tin silicon germanium oxide glass (Si/(Sn+Si+Ge) = 0.24, Ge/(Sn+Si+Ge) = 0.16) / ML-r2SCAN+rVV10 (remark: a learned potential made the glass) / density 5.09 g/cm³